1. NiCO3 in #33: ML-r2SCAN+U hole mass 7 m_e
2. TaAlCa2O6 in #225: ML-r2SCAN estimated band gap 4.2 eV
3. 1L-SnS2 contacted by Mg(0001): ML-r2SCAN+rVV10 unrelaxed work of separation 7.9 J/m²
4. W2TmPrN6 in #11: ML-r2SCANh formation energy -1.1 eV/atom
5. Ba2Au3Al5 in P312: ML-r2SCAN phonon-limited resistivity at 300 K 48 μΩ cm
6. Fm-3m YSb(100)/C2/c SnNb2O6(100) interface: ML-r2SCAN+rVV10 (remark: this method failed a lab check) work of separation 0.5 J/m²
7. YAsO3 in #33, neutral vacancy on the oxygen sublattice, O-rich: ML-r2SCAN formation energy 4.2 eV
8. Li2O3 in #43: ML-r2SCAN hole mass 5 m_e